Surrogate-model predictions for known or invented materials (not first-principles results)

ML-DFT (r2SCAN) predicts that Ag2HgS4Si (120) (Pmn21) has a tensile surface stress averaged over directions of -0.02 N/m.

ML-DFT (r2SCAN) predicts that AlB4Sc (10-10) (P6/mmm) has a tensile surface stress averaged over directions of 1.69 N/m.

ML-r2SCAN+rVV10 predicts that BiS3Y (001) (P21/m) has a tensile surface stress averaged over directions of 0.27 N/m.

ML-DFT (r2SCAN) gives the (100) surface of Mo2C3 (Cmcm) a tensile surface stress averaged over directions of 0.87 N/m.